Estimated by a model fitted to DFT

a film of CuPd(110) on C49-type TiSi2(111) was studied in ML-r2SCAN+rVV10 (remark: this method has passed no lab check, and failed one on pairs that react), where its work of interfacial separation per unit area equals 3.47 J/m^2.

Within ML-r2SCAN+rVV10, a film of CuZn(110) on Pd2Si(11−21) (remark: this method has passed no lab check, and failed one on pairs that react) is found to have a work of interfacial separation per unit area of 2.69 J/m^2.